According to ML-r²SCAN, amorphous Sn52Al40In8 oxide (remark: a learned potential made the glass) has a static dielectric constant of 12.7.